These notes report only estimates from a machine-learned model of what the named methods would give, not calculations or measurements. Some random noise has been added.

In the case of an interstitial Li atom at the interface that SiGe(001) forms with HfSi2 (remark: an idealized interface), the interface segregation energy (referenced to the dopant inside the semiconductor, negative if the best interface site attracts it) from ML-r2SCAN is -0.97 eV.
Here the separation energy per unit area (after relaxation, impurity kept on the side that minimizes the energy) for Mo(110) bonded to polar orthorhombic hafnia-type HfO2(100) with 9.2 atoms of N per square nanometre in between (remark: this method failed a lab check: a work of adhesion's change between two substrates) is given by ML-r2SCAN+rVV10 as 1.9 J/m2.
Note that the ML-HSE06 neutral-state binding energy for a defect pair in GaN (P63mc) with a vacant N site next to interstitial Cr is 2.71 eV.
For interstitial H immediately neighbouring La occupying one Si site in silicon (remark: all defects neutral), ML-HSE06 gives the pair binding energy as 2.2 eV.
